Machine-learning estimates, not calculations

Calculations on Sn on Al's site next to interstitial O in alpha-Al2O3 in R-3c with estimated HSE06 yield an E<sub>b</sub> (positive if bound) for Sn<sub>Al</sub><sup>+</sup> + O<sub>i</sub><sup>2-</sup> → (Sn<sub>Al</sub>–O<sub>i</sub>)<sup>-</sup> of 1.35 eV.